Approximate values: calculated results with some random noise added.

Based on approximate r2SCAN (Ansatz, on a learned potential's structure, mesh ang: 32), the E_seg per defect for a Σ17(410) grain boundary in Cu with S in hole 1 and O for its roomy atom is estimated at about -0.70 eV.
The approximate DFT (r2SCAN) functional places the E_seg per defect for a 2-fold supercell of the second variant of the (10-14) grain boundary in ruthenium with the atom at its most crowded site removed at about -2.20 eV.
Density functional theory with approximate LDA (VASP, on a learned potential's structure, mesh ang: 32) puts the E_seg per defect for the Mo Σ3(110) twist GB with one substitutional S at the open site and another at the compressed site at about -0.73 eV.
The short answer is that the approximate r2SCAN (VASP, on a learned potential's structure, cutoff ev: 450, mesh ang: 32) E_seg per defect for a Σ3(112) copper boundary with one C atom inserted in cavity 1 and another in cavity 2 is about -0.03 eV.
With exchange and correlation described by approximate DFT (r2SCAN), the E_seg per defect for a Σ11(113) grain boundary in Cu with O for its tight atom, in a 2-fold cell is 0.3 eV.
We consider the S-doped Cu Σ3(112) GB (substitution at the open site, 2-fold cell), for which the approximate r2SCAN (Ansatz, on a learned potential's structure, mesh ang: 24) E_seg per defect is about -0.7 eV.
Next is the N-segregated Σ11(113) GB of Ir (2× cell, interstitial position 1), where approximate r2SCAN (VASP, on a learned potential's structure, coarse mesh) puts the E_seg per defect at about 0.3 eV.
With approximate r2SCAN (Ansatz, on a learned potential's structure, grain ang: 16, mesh ang: 48, relaxed ang: 11), the E_seg per defect for a Σ11(113) grain boundary in rhodium with boron replacing the host atom at the small-volume site is about 0.2 eV.
The E_seg per defect that approximate DFT (r2SCAN) assigns to a Σ5(210) grain boundary in Cu, second form, with C in hole 1 and O in hole 2 and O in hole 3 and C for its roomy atom is -1.4 eV.
Applied to a Σ3(112) twin boundary in W with O occupying interstitial position 1, approximate r2SCAN (Ansatz, on a learned potential's structure, mesh ang: 32, spin orbit: True) gives the E_seg per defect as about -1.6 eV.
In approximate r2SCAN (VASP, on a learned potential's structure, mesh ang: 32), the E_seg per defect associated with a Σ5(310) grain boundary in Cu with P in hole 1 is about -0.5 eV.
In the approximate DFT (r2SCAN) description of a Σ13(320) grain boundary in Rh with S in hole 1 and Si for its roomy atom and P for its tight atom, the E_seg per defect is -1.48 eV.
Note that the approximate DFT (r2SCAN) E_seg per defect for a Σ19(116) grain boundary in Ir, second form, with its tight atom taken out is about -1.13 eV.
